Neural-network predictions for real and hypothetical materials (not first-principles results).

| compound | symmetry | method | average electron effective mass [m0] |
|---|---|---|---|
| GaGeAsSe | R3m | ML-r²SCAN+rVV10 | 0.3 |
| Cs10Te2Se3 | Cm | ML-r²SCAN+rVV10 | 0.4 |
| La2ZnSnO6 | P1 | ML-r2SCAN meta-GGA | 0.5 |
| Li3Zn(CO3)(VO4) | P21 | ML-r2SCAN meta-GGA | 14 |
| NaLi5ZnS4 | P1 | ML-r²SCAN, over all directions | 0.4 |
| AgVO2(WO3) | Pbcm | ML-r2SCAN meta-GGA | 2.6 |
| Bi2Mg4O9 | P-3c1 | ML-r²SCAN+rVV10 | 0.4 |
| Ag6TaNbTe8 | C2 | ML-r²SCAN+rVV10 | 1.6 |
| Li2ZnP4O12 | P2_1/c | ML-r2SCAN meta-GGA | 0.6 |
| Ca6Te3Au2S | P-1 | ML-r2SCAN meta-GGA | 0.6 |
| Na6Cd3Ge4PbSe14 | Pma2 | ML-r2SCAN meta-GGA | 0.6 |
| LaWO4F | C2/m | ML-r2SCAN meta-GGA | 1.9 |
| MgSn2S4 | C2/m | ML-r²SCAN+rVV10 | 0.4 |
| BaGa2TiO6 | C2/c | ML-r2SCAN meta-GGA | 0.9 |
| Ge2TiO(SeO3)2ClF | P21 | ML-r2SCAN meta-GGA | 6 |
| KBa2V2F11 | P1 | ML-r²SCAN+U+rVV10 | 48 |
| AmI2 | P2_1/c | ML-r²SCAN+rVV10 | 0.7 |
| NiWO4 | C2/m | ML-r²SCAN+U | 4 |
| Na3GaF6 | Fmmm | ML-r2SCAN meta-GGA | 0.6 |
| Y(SH)3 | P6_3/m | ML-r2SCAN meta-GGA | 0.9 |
| Rb2OsI2Cl4 | I4/mmm | ML-r²SCAN+rVV10 | 8 |
| InZrTaO6 | P-31c | ML-r2SCAN meta-GGA | 0.8 |
| SrLi2Al4CoSnS11 | P2/c | ML-r2SCAN meta-GGA | 8 |
| NaIO4 | P21/c | ML-r2SCAN meta-GGA | 0.7 |